Crystal & Space group & Functional & Minimum principal-axis bare plasma energy ħω_p,min [eV] \\
\hline
rhombohedral Ag8 La9 Se26 Zr15 & R-3m & ML-r2SCAN+rVV10 & 1.01 \\
LaY2V & R3m & ML-r²SCAN & 1.65 \\